## a-ZrO2 with a crystalline MoCdN2 overlayer, with 7 O/nm² at the interface
ML-r2SCAN meta-GGA results
remark: a learned potential made the glass
unrelaxed work of separation: 3.3 J m-2

## a-SiO2 with a crystalline VWC2 overlayer
ML-r2SCAN meta-GGA results
remark: a learned potential made the glass
unrelaxed work of separation: 0.5 J m-2

## a-Al2O3 with an Ir3Au overlayer
ML-r2SCAN meta-GGA results
remark: a learned potential made the glass
unrelaxed work of separation: 0.9 J m-2

## a-ZrO2 with a ScAl overlayer
ML-r2SCAN meta-GGA results
remark: a learned potential made the glass
unrelaxed work of separation: 3.7 J m-2